Estimates only: a machine-learned model predicted what each named method would give, and no value below is a calculation or measurement. Some random noise has been added.

For the nearest-neighbour configuration of Mg substituting for La and the Cl_O substitutional defect in rhombohedral LaAlO3, we find the ML-predicted HSE06 neutral binding energy (referenced to the two isolated neutral defects, positive if pairing is favoured) to be 5.4 eV.
The ML-predicted HSE06 number for the neutral-pair binding energy of a complex of Br occupying one O site and Ag on the Zn sublattice at nearest-neighbour separation in ZnO (P63mc) is about 2.82 eV.
Based on ML-predicted HSE06, the pairwise binding energy for the nearest-neighbour configuration of Ca occupying one Si site and an interstitial B atom in SiC (P63mc) (remark: all defects neutral) is estimated at 3.9 eV.
With the ML-predicted HSE06 functional, the binding energy (energy released when two neutral defects form a neutral pair) for a complex of one Ru atom in place of a host Y atom and the O vacancy at nearest-neighbour separation in Y2O3 works out to 1.19 eV.
In the ML-predicted HSE06 description of a pair of adjacent defects in monolayer WS2 comprising one Si atom in place of a host S atom and an adsorbed Ni atom, the pair binding energy (energy of the isolated neutral defects minus that of the neutral pair) is about 2.8 eV.
